Properties predicted by machine learning for known or invented materials (not calculations)

ML-r2SCAN+rVV10 with HSE06 band edges run on Pt (111) [Fm-3m]/Sc2O3 (110) [Ia-3] Schottky contact (remark: this method failed a lab check) finished: n-type SBH = 2.84 eV
ML-r2SCAN+rVV10 with HSE06 band edges run on Im-3m Li(100) on P21/c TaON(100) (remark: this method failed a lab check) finished: n-type SBH = 0.38 eV